Learned estimates of DFT results for known or invented materials

Q: What does ML-HSE06 + spin-orbit coupling give for the interface of Ga0.5In0.5As with Al0.125Ga0.875As0.9375Sb0.0625, coherently strained to (001)-oriented GaAs (remark: this method failed a lab check)?
A: The hole barrier from In0.5Ga0.5As into Al0.125Ga0.875As0.9375Sb0.0625 is 0.14 eV.

Task: estimate the ML-HSE06 + spin-orbit coupling result for the interface of Cd0.9375Mg0.0625Te with In0.5625Ga0.4375As0.625Sb0.375, coherently strained to (001)-oriented InAs (remark: this method failed a lab check).
Answer: hole barrier from Mg0.0625Cd0.9375Te into In0.5625Ga0.4375As0.625Sb0.375 -0.25 eV

Q: What does ML-HSE06 + spin-orbit coupling give for the interface of Sn0.3125Si0.6875 with Si, coherently strained to (110)-oriented Si0.75Ge0.25 (remark: this method failed a lab check)?
A: The hole barrier from Si0.6875Sn0.3125 into Si is 0.71 eV.

Q: What does ML-HSE06 + spin-orbit coupling give for the interface of Ga0.75In0.25P with MgS, coherently strained to (001)-oriented AlP (remark: this method failed a lab check)?
A: The hole barrier from In0.25Ga0.75P into MgS is 2.06 eV.

Q: What does ML-HSE06 + spin-orbit coupling give for In0.6875Ga0.3125As/In0.9375Al0.0625As on GaSb(001) (remark: this method failed a lab check)?
A: The hole barrier from In0.6875Ga0.3125As into In0.9375Al0.0625As is 0.12 eV.

Task: estimate the ML-HSE06 + spin-orbit coupling result for the interface of Ga0.5625In0.4375As with In0.5Al0.4375Ga0.0625As0.5Sb0.5, coherently strained to (001)-oriented In0.875Al0.125As (remark: this method failed a lab check).
Answer: hole barrier from In0.4375Ga0.5625As into In0.5Al0.4375Ga0.0625As0.5Sb0.5 -0.07 eV

Task: estimate the ML-HSE06 + spin-orbit coupling result for the interface of Ga0.25Al0.75As with Al0.375In0.625P, coherently strained to (001)-oriented In0.875Al0.125As (remark: this method failed a lab check).
Answer: hole barrier from Al0.75Ga0.25As into In0.625Al0.375P 0.26 eV

Q: What does ML-HSE06 + spin-orbit coupling give for the interface of InSb0.5As0.5 with Ga0.75Al0.25Sb, coherently strained to (001)-oriented GaSb (remark: this method failed a lab check)?
A: The hole barrier from InAs0.5Sb0.5 into Al0.25Ga0.75Sb is 0.00 eV.

Q: What does ML-HSE06 + spin-orbit coupling give for the interface of Al0.9375Ga0.0625As0.4375Sb0.5625 with GaSb, coherently strained to (001)-oriented GaSb (remark: this method failed a lab check)?
A: The hole barrier from Al0.9375Ga0.0625As0.4375Sb0.5625 into GaSb is -0.56 eV.

Q: What does ML-HSE06 + spin-orbit coupling give for the interface of In0.3125Ga0.6875As0.25Sb0.75 with In0.6875Al0.3125As0.4375Sb0.5625, coherently strained to (001)-oriented InP (remark: this method failed a lab check)?
A: The hole barrier from In0.3125Ga0.6875As0.25Sb0.75 into In0.6875Al0.3125As0.4375Sb0.5625 is 0.21 eV.

Q: What does ML-HSE06 + spin-orbit coupling give for the interface of Ga0.4375In0.5625As with In0.0625Al0.9375As0.5625Sb0.4375, coherently strained to (001)-oriented InP (remark: this method failed a lab check)?
A: The hole barrier from In0.5625Ga0.4375As into In0.0625Al0.9375As0.5625Sb0.4375 is 0.05 eV.

Q: What does ML-HSE06 + spin-orbit coupling give for the interface of In0.3125Ga0.6875As0.1875Sb0.8125 with Al0.25In0.75As, coherently strained to (001)-oriented InP (remark: this method failed a lab check)?
A: The hole barrier from In0.3125Ga0.6875As0.1875Sb0.8125 into In0.75Al0.25As is 0.90 eV.

Q: What does ML-HSE06 + spin-orbit coupling give for the interface of Ga0.625Al0.375Sb with AlSb, coherently strained to (001)-oriented ZnTe (remark: this method failed a lab check)?
A: The hole barrier from Al0.375Ga0.625Sb into AlSb is 0.27 eV.

Q: What does ML-HSE06 + spin-orbit coupling give for the interface of Sn0.09375Ge0.90625 with Al0.3125In0.6875P, coherently strained to (110)-oriented In0.25Ga0.75As (remark: this method failed a lab check)?
A: The hole barrier from Ge0.90625Sn0.09375 into In0.6875Al0.3125P is 1.24 eV.

Q: What does ML-HSE06 + spin-orbit coupling give for the interface of Si with Ge0.125Si0.875, coherently strained to (110)-oriented Ge (remark: this method failed a lab check)?
A: The hole barrier from Si into Si0.875Ge0.125 is -0.07 eV.

Q: What does ML-HSE06 + spin-orbit coupling give for InP/Zn0.4375Cd0.4375Mg0.125Se on Zn0.625Cd0.375Se(001) (remark: this method failed a lab check)?
A: The hole barrier from InP into Zn0.4375Cd0.4375Mg0.125Se is 0.51 eV.

Task: estimate the ML-HSE06 + spin-orbit coupling result for the interface of InSb0.375P0.625 with AlSb0.6875As0.3125, coherently strained to (001)-oriented In0.375Al0.625Sb (remark: this method failed a lab check).
Answer: hole barrier from InP0.625Sb0.375 into AlAs0.3125Sb0.6875 0.06 eV

Task: estimate the ML-HSE06 + spin-orbit coupling result for the interface of MgSe with Zn0.125Cd0.1875Mg0.6875Se, coherently strained to (001)-oriented InP (remark: this method failed a lab check).
Answer: hole barrier from MgSe into Zn0.125Cd0.1875Mg0.6875Se -0.33 eV

Q: What does ML-HSE06 + spin-orbit coupling give for the interface of In0.125Ga0.875As0.8125Sb0.1875 with InP, coherently strained to (001)-oriented GaAs (remark: this method failed a lab check)?
A: The hole barrier from In0.125Ga0.875As0.8125Sb0.1875 into InP is 0.64 eV.

Q: What does ML-HSE06 + spin-orbit coupling give for the interface of Ga0.75Al0.25As with In0.6875Al0.125Ga0.1875As0.3125P0.6875, coherently strained to (001)-oriented In0.625Ga0.375As (remark: this method failed a lab check)?
A: The hole barrier from Al0.25Ga0.75As into In0.6875Al0.125Ga0.1875As0.3125P0.6875 is 0.33 eV.

Task: estimate the ML-HSE06 + spin-orbit coupling result for the interface of Ga0.5In0.5Sb with Al0.4375Ga0.5625As0.125Sb0.875, coherently strained to (001)-oriented InP (remark: this method failed a lab check).
Answer: hole barrier from In0.5Ga0.5Sb into Al0.4375Ga0.5625As0.125Sb0.875 0.46 eV

Task: estimate the ML-HSE06 + spin-orbit coupling result for the interface of Ga0.875In0.125N with ZnO, coherently strained to (10−10)-oriented GaN (remark: this method failed a lab check).
Answer: hole barrier from In0.125Ga0.875N into ZnO 0.05 eV

Q: What does ML-HSE06 + spin-orbit coupling give for the interface of GaSb0.875As0.125 with In0.6875Ga0.3125As0.3125P0.6875, coherently strained to (001)-oriented InAs (remark: this method failed a lab check)?
A: The hole barrier from GaAs0.125Sb0.875 into In0.6875Ga0.3125As0.3125P0.6875 is 0.57 eV.

Task: estimate the ML-HSE06 + spin-orbit coupling result for GaAs0.125P0.875/Al0.75Ga0.25As0.6875Sb0.3125 on Al0.5625Ga0.4375P(001) (remark: this method failed a lab check).
Answer: hole barrier from GaAs0.125P0.875 into Al0.75Ga0.25As0.6875Sb0.3125 -0.77 eV